Surrogate-model predictions for materials that may not exist (not first-principles results):

## ordered LiTa0.125Nb0.875O3 (space group R3), N-for-O substitution (N_O), Δμ at the growth limit of lowest defect ΔH_f
ML-r²SCAN with HSE06 band edges results
remark: further charges may be stable
formation energy ΔE_f with the Fermi level at the center of the bandgap: 2.32 eV

## orthorhombic LaRhO3(110)/TiO2(101) (P4_2/mnm) heterojunction, fit 2
ML-r²SCAN+rVV10 with HSE06 band edges results
valence band offset (film relative to the substrate): 1.04 eV

## Tl(0001) coating on Fe2P-structured Pd2Si(11−21)
ML-r²SCAN+rVV10 results
remark: this method failed a lab check
work of separation: 1.58 J m⁻²

## glassy iron-cobalt-boron (87 at.% Fe, 4 at.% Co and 9 at.% B)
ML-r²SCAN results
remark: a learned potential made the glass
mass per unit volume: 7.56 g cm⁻³